Predictions of a model fitted to DFT for real and hypothetical materials:

ML-r2SCAN meta-GGA run on a-SiO₂/a-HfO₂ (oxide layer: 50% Nb + 50% Y) (remark: a learned potential made the glass; this method failed a lab check; the HfO2 is largely crystalline) finished: threshold shift = -0.198 V
ML-r2SCAN meta-GGA run on a-SiO₂/a-HfO₂ (oxide layer: 75% P + 25% Lu) (remark: a learned potential made the glass; this method failed a lab check; the HfO2 is largely crystalline) finished: threshold shift = -0.378 V
ML-r2SCAN meta-GGA run on a-SiO₂/a-HfO₂ (oxide layer: 75% U + 25% Be) (remark: a learned potential made the glass; this method failed a lab check; the HfO2 is largely crystalline) finished: threshold shift = -0.142 V
ML-r2SCAN meta-GGA run on a-SiO₂/a-HfO₂ (oxide layer: 75% Zr + 25% Ba) (remark: a learned potential made the glass; this method failed a lab check; the HfO2 is largely crystalline) finished: threshold shift = -0.530 V
ML-r2SCAN meta-GGA run on a-SiO₂/a-HfO₂ (oxide layer: 50% Al + 50% B) (remark: a learned potential made the glass; this method failed a lab check; the HfO2 is largely crystalline) finished: threshold shift = 0.027 V
ML-r2SCAN meta-GGA run on a-SiO₂/a-HfO₂ (oxide layer: 50% Li + 50% U) (remark: a learned potential made the glass; this method failed a lab check; the HfO2 is largely crystalline) finished: threshold shift = -0.594 V
ML-r2SCAN meta-GGA run on a-SiO₂/a-HfO₂ (oxide layer: 50% Eu + 50% Ho) (remark: a learned potential made the glass; this method failed a lab check; the HfO2 is largely crystalline) finished: threshold shift = -0.395 V
ML-r2SCAN meta-GGA run on a-SiO₂/a-HfO₂ (oxide layer: 50% Lu + 50% Th) (remark: a learned potential made the glass; this method failed a lab check; the HfO2 is largely crystalline) finished: threshold shift = -0.285 V
ML-r2SCAN meta-GGA run on a-SiO₂/a-HfO₂ (oxide layer: 50% Ac + 50% Ho) (remark: a learned potential made the glass; this method failed a lab check; the HfO2 is largely crystalline) finished: threshold shift = -0.476 V
ML-r2SCAN meta-GGA run on a-SiO₂/a-HfO₂ (oxide layer: 50% Eu + 50% In) (remark: a learned potential made the glass; this method failed a lab check; the HfO2 is largely crystalline) finished: threshold shift = -0.300 V
ML-r2SCAN meta-GGA run on a-SiO₂/a-HfO₂ (oxide layer: 75% Cs + 25% Ba) (remark: a learned potential made the glass; this method failed a lab check; the HfO2 is largely crystalline) finished: threshold shift = -2.076 V
ML-r2SCAN meta-GGA run on a-SiO₂/a-HfO₂ (oxide layer: 50% Al + 50% Hg) (remark: a learned potential made the glass; this method failed a lab check; the HfO2 is largely crystalline) finished: threshold shift = -0.457 V
ML-r2SCAN meta-GGA run on a-SiO₂/a-HfO₂ (oxide layer: 50% Ba + 50% P) (remark: a learned potential made the glass; this method failed a lab check; the HfO2 is largely crystalline) finished: threshold shift = -0.846 V
ML-r2SCAN meta-GGA run on a-SiO₂/a-HfO₂ (oxide layer: 50% Be + 50% Sn, 3.6×10¹⁴ cations/cm²) (remark: a learned potential made the glass; this method failed a lab check; the HfO2 is largely crystalline) finished: threshold shift = 0.024 V
ML-r2SCAN meta-GGA run on a-SiO₂/a-HfO₂ (oxide layer: 50% Al + 50% La) (remark: a learned potential made the glass; this method failed a lab check; the HfO2 is largely crystalline) finished: threshold shift = -0.351 V
ML-r2SCAN meta-GGA run on amorphous SiO2/HfO2 with an oxide layer of 75% Bi and 25% Ge (remark: a learned potential made the glass; this method failed a lab check; the HfO2 is largely crystalline) finished: threshold shift = -0.615 V